A machine-learned model estimated all of the following values to approximate the stated functional; they are not calculations or measurements. Some random noise has been added.

In the case of In(101)/ZrC(001) with carbon at a dose of 1.4e15 cm^-2 between film and substrate (remark: this method has passed no lab check, and failed one on pairs that react), the work of separation after relaxation from surrogate r2SCAN+rVV10 is about 1.1 J/m2.
The value we adopt for the surrogate r2SCAN+rVV10 relaxed adhesion energy (work per area to split the interface, minimized over which surface keeps the impurity) of a layer of Re(0001) on a substrate of YVO4(100) with 13.5 atoms of fluorine per square nanometre sandwiched between them (remark: this method failed a lab check: a work of adhesion's change between two substrates) is 0.4 J/m2.
According to surrogate r2SCAN+rVV10, the work of separation for the Pb(001)/NiSi(111) boundary decorated with 1.2e15 chlorine atoms per square centimetre (remark: this method has passed no lab check, and failed one on pairs that react) equals 0.79 J/m2.
For WC-terminated W2C(110) covered first with carbon at an areal density of 8.8 nm^-2 and then with RuAl(110) (remark: this method has passed no lab check, and failed one on pairs that react), the surrogate r2SCAN+rVV10 interfacial work of separation (both surfaces relaxed, impurity retained by the one that binds it more strongly) is about 3.6 J/m2.
Applied to the Cu(111)/Pd2Si(0001) interface after the addition of oxygen at 4.2 atoms per nm² (remark: not checked against measurements), surrogate DFT (r2SCAN) gives the work of separation as 1.76 J/m2.
System: a layer of Ir(001) on a substrate of RuB2(110) with sulfur at 0.83 monolayer coverage sandwiched between them (remark: not checked against measurements); functional: surrogate DFT (r2SCAN); relaxed film-substrate work of separation: 1.0 J/m2.
[surrogate DFT (r2SCAN)] The relaxed work of separation (impurity left on the energetically preferred surface) for an overlayer of V(110) on YOF(0001) with an amount of sulfur equivalent to 0.88 ML at the buried interface (remark: not checked against measurements) is about 0.1 J/m2.
Modelling the interface between Co(0001) and tetragonal zirconia-type ZrO2(101) containing 4.4 atoms/nm² of nitrogen (remark: this method failed a lab check: a work of adhesion's change between two substrates) with surrogate r2SCAN+rVV10, one finds that the work of separation (relaxed separated slabs minus the joined interface, per unit area, with the impurity on its preferred side) is about 1.3 J/m2.
The surrogate r2SCAN+rVV10 data give the work of separation (relaxed, with the impurity staying on whichever surface gives the lower energy) for the Sb(0001)-on-KCl(001) interface carrying an amount of nitrogen equivalent to 1 ML (remark: this method failed a lab check: a work of adhesion's change between two substrates) as about 0.1 J/m2.
Surrogate DFT (r2SCAN) interfacial work of separation for Ir(111) deposited over 5.6 atoms of boron per square nanometre on CeO2(111) (remark: not checked against measurements): 2.3 J/m2.
According to surrogate DFT (r2SCAN), the work of separation (relaxed, with the impurity staying on whichever surface gives the lower energy) for Ag(111)/Ca-terminated CaTiO3(010) with 12.0 atoms/nm² of chlorine between film and substrate (remark: not checked against measurements) equals 0.9 J/m2.
We report the surrogate DFT (r2SCAN) interfacial work of separation (both surfaces relaxed, impurity retained by the one that binds it more strongly) for In(101) on LaGaO3(120) with 7.4e14 sulfur atoms per square centimetre where the two meet (remark: not checked against measurements) as about 0.43 J/m2.
